# Predictions of a model fitted to DFT (not simulated directly)

an ML model of a dielectric-dependent hybrid+SOC run on LaInO3/SrZrO3 heterojunction on LaSc0.75In0.25O3(001) (remark: this method failed a lab check) finished: hole barrier from the first layer into the second = 0.72 eV
ML-r²SCAN run on Zn2Ga2S5 (C2), (13-1) surface, from the bulk band edges finished: ionization potential = 6.59 eV
ML-HSE06 run on Ti6MoAl5 (Cmmm) finished: estimated band gap = 0.00 eV
ML-r²SCAN run on Si31Ge13BiP3Ir16 (Cm) finished: bulk modulus = 158 GPa
ML-r²SCAN run on BaGaNO (Pca21, #29) (remark: without LO-TO splitting) finished: highest zone-center phonon frequency = 710 cm⁻¹
an ML model of a dielectric-dependent hybrid+SOC run on SrxCa1−xHfO3 (x = 0.5)/La0.5Y0.5Al0.75Lu0.25O3 heterojunction on BiAl0.25Sc0.75O3(001) (remark: this method failed a lab check) finished: hole barrier from the first layer into the second = -0.55 eV
ML-PBEsol run on B2ReTi (Amm2, #38) finished: resistivity at 300 K = 17.2 μΩ cm
ML-PBEsol run on Ti7Ge (P222), (100) surface finished: work function = 4.04 eV
ML-r2SCAN+rVV10 run on Pnma NiSi(111) on R-3c AlF3(01-12) (remark: this method failed a lab check) finished: work of separation = 0.45 J/m²
ML-r2SCAN with HSE06's shift run on amorphous P0.42Na0.36Ba0.22Ox (remark: a learned potential made the glass; this method failed a lab check) finished: estimated Tauc gap = 6.09 eV
ML-r2SCAN+rVV10 run on C2H2AgN7O4(230) surface (P212121, #19) finished: ionization potential = 6.25 eV
ML-r2SCAN+rVV10 run on C2H8Ag2N8O8 (C2/c) finished: formation energy = -0.23 eV per atom
ML-r²SCAN run on Al3HfRh2(40-1) surface (C2/m, #12) finished: work function = 4.28 eV
ML-r2SCAN+U run on CeCo7Fe2O19 (P2, #3) finished: estimated band gap = 0.73 eV
ML-r²SCAN run on Ni2RhSc3Sn3 (P-62m, #189) finished: shear modulus = 58 GPa
ML-r²SCAN run on interface between Nb3Be and amorphous HfO2 (remark: a learned potential made the glass) finished: unrelaxed work of separation = 3.10 J/m²
ML-HSE06 run on Na7SbSe6 (C222) finished: estimated band gap = 1.89 eV
ML-r²SCAN run on AlClO3Sr2 (P21/c, #14) finished: formation energy = -3.16 eV per atom
ML-r²SCAN run on Ga12Mn2P12S11Zn9 (C2, #5) finished: static dielectric constant = 10.4
ML-r2SCAN with HSE06 band edges run on Al2Lu2O7Sr (I4/mmm, #139), lutetium-on-strontium antisite, optimal growth conditions for forming the defect (remark: further charges may be stable) finished: formation energy with Fermi level in mid gap = 0.10 eV
ML-r2SCAN+rVV10 run on C4H10Bi(001) surface (P21/c, #14) finished: ionization potential = 4.56 eV
ML-r²SCAN run on τ-H2O8P2Zr (remark: without LO-TO splitting) finished: highest zone-center phonon frequency = 3504 cm⁻¹
ML-r²SCAN run on Ga2O7Sc2Zn(10-11) surface (P63mc, #186) finished: surface energy = 1.36 J/m²
ML-r2SCAN+rVV10 run on rhombohedral BaNiF6(10-10) on a rhombohedral KSmS2(0001) substrate (remark: this method failed a lab check) finished: work of separation = 0.87 J/m²
ML-PBEsol run on Cr3NiPt12 (P4/mmm, #123) finished: resistivity at 300 K = 25.2 μΩ cm
ML-r²SCAN run on BeN2Si (Pna21, #33) finished: bulk modulus = 237 GPa
ML-HSE06 run on Se6SnW2 (Pc, #7), substitutional promethium impurity at the tungsten site (remark: further charges may be stable; 4f levels left out) finished: transition level above valence band (0/-1) = 0.15 eV
ML-r²SCAN run on In-doped Ag at 550 K finished: free energy of segregation to grain boundaries = -0.13 eV
ML-r2SCAN with HSE06's shift run on amorphous Hf48La47Ge5 oxide (remark: a learned potential made the glass; this method failed a lab check) finished: estimated Tauc gap = 5.38 eV
ML-HSE06+SOC run on In0.6875Ga0.3125As0.5P0.5/AlAs0.6875P0.3125 on In0.625Ga0.375As(001) (remark: this method failed a lab check) finished: electron barrier from the first layer into the second = 0.35 eV
ML-r2SCAN+rVV10 with HSE06 band edges run on monoclinic LuNbO4(010) grown on rhombohedral Al2O3(01-12) finished: valence offset (film less substrate) = -0.64 eV
ML-r²SCAN run on Nb3Al4Ga12Mo (Im-3m), (321) surface finished: work function = 4.28 eV